OK so AgMoI5 has an ML-estimated highest phonon frequency of 240 cm⁻¹.

OK so K2Co2Pd [P-3m1] has an ML-estimated highest phonon frequency of 340 cm⁻¹.

OK so Gd2MnZnO6 has an ML-estimated highest phonon frequency of 660 cm⁻¹.

OK so TiFeBi0.89Nd0.11PbO6 has an ML-estimated highest phonon frequency of 670 cm⁻¹.

OK so AsCrWO7 has an ML-estimated highest phonon frequency of 1000 cm⁻¹.

OK so PbTeF4 has an ML-estimated highest phonon frequency of 460 cm⁻¹.

OK so MgZn3O6 has an ML-estimated highest phonon frequency of 770 cm⁻¹.

OK so Cs2GeSe3 has an ML-estimated highest phonon frequency of 290 cm⁻¹.

OK so erbium disilicide has an ML-estimated highest phonon frequency of 430 cm⁻¹.

OK so HfNb2Se6 [R3] has an ML-estimated highest phonon frequency of 270 cm⁻¹.